Approximate values: calculated results with some random noise added.

With exchange and correlation described by approximate HSE06 + spin-orbit coupling, the valence-band offset (InP minus In<sub>0.875</sub>Ga<sub>0.125</sub>As) for an InP/Ga<sub>0.125</sub>In<sub>0.875</sub>As heterostructure on a (110) InP substrate is about -0.5 eV.
Next is the Sr<sub>3</sub>Ca/HfO<sub>2</sub> interface (remark: a learned potential made the glass), where approximate r²SCAN puts the unrelaxed interfacial separation energy per unit area at about 2.3 J m-2.
Entry for Ga_Si at the a-Ti<sub>0.50</sub>Si<sub>0.50</sub>/Si contact (sample 9, plane 2, site 4, neighbours: 2 Ti, 4 Si): approximate r2SCAN (VASP, relaxed, cutoff ev: 450, datasets: semicore) ΔSBH for electrons = 0.2 eV.
The p-type Schottky barrier height obtained with approximate r2SCAN with HSE06 band edges for a PdPb<sub>2</sub>/ZnO (0001) Schottky junction (remark: this method failed its lab check) is about 3.1 eV.
Entry for a pair made of calcium substituting for hafnium and an interstitial copper atom in monoclinic HfO<sub>2</sub> (P2<sub>1</sub>/c, no. 14): approximate PBE0 (+/0) defect level above the top of the valence band = about 0.70 eV.
Our approximate r²SCAN estimate of the impurity segregation energy (interface minus bulk GaN) for Si in place of Al or Ga at the interface of AlN on GaN(0001) (0.71×10¹⁴ per cm²) is about 0.36 eV.
For a system consisting of a pair made of hafnium substituting for aluminum and a nitrogen interstitial in AlN, the approximate HSE (2+/+) defect level above the top of the valence band is 1.02 eV.
For the dopant energy on the Ge lattice site in the second Ge atomic layer from the interface, relative to the primary interface site for the Ge/Si(111) heterojunction with Ga on an interfacial Ge or Si site (1.95×10¹⁴ cm⁻²), the approximate HSE value is -0.02 eV.
For the valence-band offset (HfSSe minus PtS<sub>2</sub>) for PtS<sub>2</sub>/HfSSe bilayer (remark: this method failed a lab check: barrier for holes), the approximate r2SCAN+rVV10 with HSE06 band edges value is about 0.8 eV.
The approximate HSE prediction for the binding energy E<sub>b</sub> for neutral pair from neutral constituents (isolated defects minus complex) of F on O's site next to Nb on Ti's site in rutile TiO2 (P42/mnm) (remark: sensitive to the host's soft mode) is about 0.34 eV.
Result for a GaSb<sub>0.3125</sub>As<sub>0.6875</sub>/Ga<sub>0.6875</sub>Al<sub>0.3125</sub>As heterostructure on a (110) In<sub>0.625</sub>Al<sub>0.375</sub>P substrate, approximate HSE06 + spin-orbit coupling level, valence-band offset (GaAs<sub>0.6875</sub>Sb<sub>0.3125</sub> minus Al<sub>0.3125</sub>Ga<sub>0.6875</sub>As): about 0.6 eV.
We consider a pair made of zirconium substituting for silicon and an interstitial copper atom in low quartz (SiO<sub>2</sub>), for which the approximate HSE binding energy E<sub>b</sub> for neutral pair from neutral constituents (isolated defects minus complex) is about 0.70 eV.
Next is a pair made of phosphorus substituting for silicon and an interstitial hydrogen atom in 3C-SiC, where approximate HSE puts the metastable (2+/+) defect level above the top of the valence band at about 1.7 eV.
The approximate r2SCAN+rVV10 with HSE06 band edges value of the conduction-band offset (YOBr minus HfS<sub>2</sub>) for YOBr on HfS2 is about 2.47 eV.
For a pair made of tin substituting for silicon and an oxygen interstitial in quartz (SiO<sub>2</sub>) (P3<sub>2</sub>21, no. 154), the binding energy E<sub>b</sub> for Sn<sub>Si</sub><sup>0</sup> + O<sub>i</sub><sup>2-</sup> -> (Sn<sub>Si</sub>–O<sub>i</sub>)<sup>2-</sup> (isolated defects minus complex) at the approximate HSE level of theory is about 0.91 eV.
As for In (101)/1L GaS, the unrelaxed separation energy per unit area with approximate r2SCAN+rVV10 comes out at about 1.06 J m-2.
